A fitted model's guesses (not simulated directly).

ML-DFT-HSE06 run on SrSeF6 (R-3m) finished: estimated band gap including spin-orbit coupling = 5.15 eV